SrSPd2 (Pnma)
functional: ML-r²SCAN
states at the Fermi level: 0.213 per eV per atom